Surrogate-model predictions

Calculations on Hf2S(0001)/Ti5Al2C3(0001) with ML-r²SCAN+rVV10 yield a work of separation of 3.67 J/m². Calculations on GdScO3(100)/BiAlO3(11-20) with ML-r²SCAN+rVV10 yield a work of separation of 3.14 J/m². Calculations on In(001)/Pt2Ge3(001) with ML-r²SCAN+rVV10 yield a work of separation of 1.69 J/m². With ML-r²SCAN+rVV10, we obtain for ScSe(100)/Pd20Te7(11-20) a work of separation of 1.9 J/m². With ML-r²SCAN+rVV10, we obtain for Mo(111)/AlP(110) (remark: this method failed a lab check: work of separation) a work of separation of 2.56 J/m². Calculations on KMgF3(100)/NaHoS2(10-14) with ML-r²SCAN+rVV10 yield a work of separation of 1.11 J/m². With ML-r²SCAN+rVV10, we obtain for HgIn(10-14)/Li2PdO2(001) (remark: this method failed a lab check: work of separation) a work of separation of 0.57 J/m². Calculations on I4/mmm TiGa3(101) on Pm-3m HoTl(111) with ML-r²SCAN+rVV10 yield a work of separation of 2.58 J/m². With ML-r²SCAN+rVV10, we obtain for ZrRu(100)/LaNi2(100) a work of separation of 3.53 J/m². Calculations on MoO2(100) with a Na(110) overlayer with ML-r²SCAN+rVV10 (remark: this method has passed no lab check, and failed one on pairs that react) yield a work of separation of 1.35 J/m². With ML-r²SCAN+rVV10, we obtain for GaN(11−20) with a Be(0001) overlayer (remark: this method failed its lab check) a work of separation of 1.9 J/m². Calculations on P4/mmm NbIr(101) on R-3 CaSnO3(0001) with ML-r²SCAN+rVV10 (remark: this method failed a lab check: work of separation) yield a work of separation of 1.57 J/m². With ML-r²SCAN+rVV10, we obtain for Ir(111) on Mo-ended Mo3Si(001) (A15 structure) (remark: this method has passed no lab check, and failed one on pairs that react) a work of separation of 4.31 J/m². Calculations on ScSi(010)/Sb2TeSe2(0001) with ML-r²SCAN+rVV10 (remark: this method failed a lab check: work of separation) yield a work of separation of 1.04 J/m². Calculations on K2MgH4(001)/La2O2S(01-11) with ML-r²SCAN+rVV10 yield a work of separation of 0.45 J/m². With ML-r²SCAN+rVV10, we obtain for CuPd(110) on TiAl-ended Ti3AlC(111) (antiperovskite structure) (remark: this method has passed no lab check, and failed one on pairs that react) a work of separation of 4.4 J/m².